Surrogate-model predictions

* Au(001) on top of GaN(10−10) (wurtzite structure): estimated r2SCAN+rVV10 (remark: this method failed its lab check) interfacial cleavage energy 1.61 J m-2
* YbIn(110)/Sb(0001): estimated r2SCAN+rVV10 work of separation (WoS) 1.03 J m-2